These calculated values have been blurred a little, so none is exact

Formula	Symmetry	System	Theory	Three-dimensional migration energy [eV]
cubic silicon carbide	F-43m	Si-vacancy-assisted migration of Si-site Sb, 3C, q = 0, unpaired electrons: 1	approximate DFT-r2SCAN	4.19
zinc telluride	-	S<sub>i</sub> diffusion, q = -2	approximate DFT-r2SCAN	1.07